Machine-learning estimates, not calculations

{"formula": "sphalerite zinc telluride", "case": "zinc vacancy neighboring a beryllium atom occupying a zinc lattice site", "xc": "ML-predicted DFT-HSE06", "remark": "shallow levels aren't counted", "(-/2-) double acceptor level above the valence band [eV]": 0.56}